Pd(111) on Nb2C(01−11) (anti-CdI2 structure) by ML-r2SCAN+rVV10 (remark: this method failed a lab check) => ideal work of separation (W_sep) 4.3 J/m^2
La5P18Sc10Y3 [P6mm], (10-13) surface plane by an ML model of the study of adsorption in HSE06 (starting from r2SCAN's structures) => ΔE_ads(CO) at the HSE06 level -1.1 eV
CdCu2GeS2Te2 [P1] by ML-r2SCAN => enthalpy of formation -0.3 eV atom⁻¹
Na2S4SnZr [P2/m] by ML-HSE06 => estimated energy gap 0.4 eV